BaLu₂S₄ [Pnma, no. 62] by ML-r2SCAN+rVV10 → effective hole mass 0.90 mₑ
Sr₂ZnTeO₆ [R3̄m, no. 166] by ML-DFT (r2SCAN) → effective hole mass 1.88 mₑ